These calculated values have been blurred a little, so none is exact.

The short answer is that the approximate HSE06 with spin–orbit coupling ΔE$_{v}$ (first layer relative to the second layer) for In0.0625Ga0.9375P/Al0.6875Ga0.3125P on AlP(110) is about 0.3 eV.
Evaluating the ΔE$_{v}$ (first layer relative to the second layer) for the BaZr$_{x}$Ge$_{1-x}$O$_{3}$ (x = 0.75)/SrZr$_{x}$Sn$_{1-x}$O$_{3}$ (x = 0.5) heterojunction (substrate: SrZr$_{0.5}$Sn$_{0.5}$O$_{3}$(001)) with approximate dielectric-dependent hybrid with spin–orbit coupling gives about 0.15 eV.
For reference, the approximate dielectric-dependent hybrid with spin–orbit coupling ΔE$_{v}$ (first layer relative to the second layer) for the β-Ga$_{2}$O$_{3}$/β-AlGaO$_{3}$ heterojunction (substrate: β-Al$_{0.25}$Ga$_{1.75}$O$_{3}$(−201)) (remark: this method failed a lab check: barrier for holes) is 0.3 eV.
In approximate HSE06 with spin–orbit coupling, the ΔE$_{v}$ (first layer relative to the second layer) associated with the AlP/GaP$_{1-x}$Sb$_{x}$ (x = 0.4375) heterojunction (substrate: AlAs$_{0.75}$P$_{0.25}$(001)) is -1.42 eV.
Evaluating the ΔE$_{v}$ (first layer relative to the second layer) for In0.0625Al0.9375As0.625P0.375/Al0.9375Ga0.0625As on Al0.9375Ga0.0625As(001) with approximate HSE06 with spin–orbit coupling gives 0.0 eV.
Turning to the GaAs$_{1-x}$P$_{x}$ (x = 0.4375)/In$_{x}$Ga$_{1-x}$P (x = 0.375) heterojunction (substrate: GaAs(001)), the approximate HSE06 with spin–orbit coupling ΔE$_{v}$ (first layer relative to the second layer) amounts to about 0.56 eV.
We consider In0.5625Al0.25Ga0.1875As/InP0.875Sb0.125 on InP(001), for which the approximate HSE06 with spin–orbit coupling ΔE$_{v}$ (first layer relative to the second layer) is -0.15 eV.
The short answer is that the approximate HSE06 with spin–orbit coupling ΔE$_{v}$ (first layer relative to the second layer) for the Si$_{1-x}$Sn$_{x}$ (x = 0.03125)/Si$_{1-x}$Ge$_{x}$ (x = 0.34375) heterojunction (substrate: Si(001)) is -0.23 eV.
The approximate HSE06 with spin–orbit coupling result for the ΔE$_{v}$ (first layer relative to the second layer) of Al0.125Ga0.875N/In0.1875Al0.25Ga0.5625N on Al0.125Ga0.875N(10−10) (remark: this method failed a lab check: barrier for holes) is -0.20 eV.
The ΔE$_{v}$ (first layer relative to the second layer) for the Hg$_{x}$Zn$_{1-x}$S (x = 0.5625)/ZnSe heterojunction (substrate: GaAs(001)), according to approximate HSE06 with spin–orbit coupling, is about -0.24 eV.
Here the ΔE$_{v}$ (first layer relative to the second layer) for the Cd$_{0.4375}$Mg$_{0.5625}$S$_{0.875}$Te$_{0.125}$/Cd$_{0.25}$Mg$_{0.75}$S$_{0.6875}$Te$_{0.3125}$ heterojunction (substrate: InP(001)) is given by approximate HSE06 with spin–orbit coupling as about -0.62 eV.
With exchange and correlation described by approximate HSE06 with spin–orbit coupling, the ΔE$_{v}$ (first layer relative to the second layer) for the In$_{x}$Al$_{1-x}$P (x = 0.4375)/AlAs$_{1-x}$P$_{x}$ (x = 0.3125) heterojunction (substrate: GaAs(001)) is about -0.20 eV.
Note on the ZnSe$_{1-x}$Te$_{x}$ (x = 0.125)/Ge heterojunction (substrate: Ge(110)): ΔE$_{v}$ (first layer relative to the second layer) with approximate HSE06 with spin–orbit coupling is about -1.5 eV.
